Surrogate-model predictions (not first-principles results).

Q: What does ML-r²SCAN+rVV10 give for amorphous Sn42C39Ge19 oxide (remark: a learned potential made the glass)?
A: The Young's modulus is 67 GPa.

Q: What does ML-r²SCAN+rVV10 with HSE06 band edges give for OsAs<sub>2</sub>(010) on SrMg<sub>2</sub>Bi<sub>2</sub>(0001)?
A: The valence band offset ΔE<sub>v</sub> (positive if lower in SrMg<sub>2</sub>Bi<sub>2</sub>) is -1.03 eV.

Task: estimate the ML-r²SCAN+rVV10 result for KZnInCl6 (P312).
Answer: m<sub>h</sub>* 8.9 m₀

Q: What does ML-r²SCAN with hybrid band edges give for a-Sc<sub>0.7</sub>Nb<sub>0.3</sub>O<sub>1.8</sub>/Si (remark: a learned potential made the glass; this method failed a lab check)?
A: The conduction band offset ΔE<sub>c</sub> (positive if lower in Si) is 0.75 eV.

Task: estimate the ML-r2SCAN result for Zr6CoGe2 (Pna21).
Answer: plasma frequency 2.05 eV

Q: What does ML-r²SCAN with HSE06's shift give for amorphous Ta56Nb29Hf15 oxide (remark: a learned potential made the glass; this method failed a lab check)?
A: The estimated Tauc-plot optical bandgap is 4.41 eV.

Task: estimate the ML-r²SCAN+rVV10 result for a (001)-oriented surface of tetragonal Ce<sub>6</sub>Zn<sub>3</sub>Si<sub>4</sub>Rh<sub>3</sub> (P-42m).
Answer: WF 2.54 eV

Q: What does ML-r2SCAN give for trigonal Mg-Pd-Ag compound Mg<sub>2</sub>PdAg (P-3c1)?
A: The plasma frequency is 7.57 eV.